Machine-learning estimates, not calculations

ML-estimated r2SCAN+rVV10 run on orthorhombic calcium orthostannate (101) on a trigonal SrZn2P2(10-11) substrate finished: work of separation per unit area = 1.03 J/m2
ML-estimated r2SCAN+rVV10 run on cubic indium monotelluride (111) on a tetragonal molybdenum disilicide (001) substrate finished: work of separation per unit area = 1.11 J/m2
ML-estimated r2SCAN+rVV10 run on Fm-3m ThN(100) on P63/mmc V2AlC(0001) finished: work of separation per unit area = 2.75 J/m2
ML-estimated r2SCAN+rVV10 run on cubic CoGa(110) on a tetragonal barium calcium tungstate (112) substrate (remark: this method failed a lab check: work of separation) finished: work of separation per unit area = 1.36 J/m2
ML-estimated r2SCAN+rVV10 run on cobalt(0001)/N-terminated tantalum nitride (10−12) (tungsten carbide type) stack (remark: this method has passed no lab check, and failed one on pairs that react) finished: interface separation energy = 2.76 J/m2
ML-estimated r2SCAN+rVV10 run on CuAu(101)/MoN-terminated δ-MoN-type molybdenum mononitride (11−20) stack (remark: this method has passed no lab check, and failed one on pairs that react) finished: interface separation energy = 2.8 J/m2
ML-estimated r2SCAN+rVV10 run on hexagonal manganese arsenide (10-10) on a tetragonal dimolybdenum nitride (001) substrate finished: work of separation per unit area = 1.99 J/m2
ML-estimated r2SCAN+rVV10 run on cubic YZn(100) on a cubic niobium carbide (100) substrate finished: work of separation per unit area = 2.65 J/m2
ML-estimated r2SCAN+rVV10 run on cubic YNi2(110) on a hexagonal Ti3Se4(10-10) substrate finished: work of separation per unit area = 2.08 J/m2
ML-estimated r2SCAN+rVV10 run on cubic Nb3Te(110) on a cubic cadmium sulfide (110) substrate (remark: this method failed a lab check: work of separation) finished: work of separation per unit area = 2.42 J/m2
ML-estimated r2SCAN+rVV10 run on AgMg(110) on MoO3(100) (molybdite structure) (remark: this method failed a lab check: a work of adhesion's change between two substrates) finished: interface separation energy = 2.13 J/m2
ML-estimated r2SCAN+rVV10 run on P63/mmc Pt2B(0001) on I4/m Ti4O5(101) finished: work of separation per unit area = 3.97 J/m2
ML-estimated r2SCAN+rVV10 run on cubic aluminum(100) on a rhombohedral Pd20Te7(11-20) substrate finished: work of separation per unit area = 3.17 J/m2
ML-estimated r2SCAN+rVV10 run on rhombohedral nickel subsulfide (10-11) on an orthorhombic Sr2Sn(001) substrate (remark: this method failed a lab check: work of separation) finished: work of separation per unit area = 1.32 J/m2
ML-estimated r2SCAN+rVV10 run on Fm-3m ThP(100) on Pnnm CrB4(001) finished: work of separation per unit area = 2.34 J/m2
ML-estimated r2SCAN+rVV10 run on cubic gold(110) on a tetragonal copper aluminum ditelluride (110) substrate (remark: this method failed a lab check: work of separation) finished: work of separation per unit area = 1.25 J/m2